Ba4ZrNb3C8 (R-3m)
functional: ML-r2SCAN
formation enthalpy: -0.17 eV/atom

RbHf₂Sc₆ (Amm2)
functional: ML-r2SCAN+rVV10
formation enthalpy: 0.14 eV/atom